| Formula | Symmetry | System | Functional | Remark | Result |
|---|---|---|---|---|---|
| monoclinic Ga2SrGe2O8 | P21/c, #14 | substitutional aluminum on the germanium site (Al_{Ge}) | ML-r2SCAN with HSE06 band edges | further charges may be stable | (0/-) CTL above the VBM 1.98 eV |
| rhombohedral Pd2InAlLi3Sr3 | R-3m, #166 | (01-15)-oriented surface | ML-r2SCAN+rVV10 | - | E_surf 0.70 J m⁻² |
| orthorhombic GaCsP2 | Cmme, #67 | cesium-site vacancy (V_{Cs}), optimal growth conditions for forming the defect | ML-r2SCAN with HSE06 band edges | further charges may be stable | formation energy for EF in the middle of the band gap 0.25 eV |
| Ta3W2Au4 | I4/mmm | - | ML-DFT-r2SCAN | - | shear modulus 69 GPa |
| MoSi2 (110)/MoSi2N4 monolayer | - | - | ML-r2SCAN+rVV10 | - | Wad (unrelaxed) 0.38 J m⁻² |
| TaV2 on Si(111), with segregated Y | - | - | ML-r2SCAN with HSE06 band edges | this method failed a lab check | n-type Schottky barrier height 0.30 eV |
| monoclinic CeK2Br4Cl2 | C2/m, #12 | - | ML-r2SCAN+rVV10 | - | conduction-band effective mass 46 m_e |
| orthorhombic Y2Sc3N5 | Immm, #71 | - | ML-DFT-r2SCAN | - | formation energy -2.04 eV atom⁻¹ |
| orthorhombic W5Zn | Cmmm, #65 | (010)-oriented surface | ML-DFT-r2SCAN | - | work function φ 4.66 eV |
| Sr7ZnOs16O48 | P31m | - | ML-DFT-r2SCAN | - | shear modulus 36.7 GPa |
| junction between GaAs0.1875Sb0.8125 and Hg0.5Cd0.5Se grown on GaSb(001) | - | - | ML-HSE06 + spin-orbit coupling | this method failed a lab check | VBO (GaAs0.1875Sb0.8125 − Hg0.5Cd0.5Se) 0.92 eV |
| Co2AlSi2 (0001)/Cu3NbSe4 (110) | - | - | ML-r2SCAN+rVV10 | this method failed a lab check | ideal work of separation (W_sep) 1.01 J m⁻² |